Estimated by a model fitted to DFT

| Crystal | Functional | Remark | Work of separation [J/m²] |
|---|---|---|---|
| Zr(0001) [P63/mmc]/Sr2Sn(100) [Pnma] junction | ML-estimated r2SCAN+rVV10 | this method failed a lab check: work of separation | 1.43 |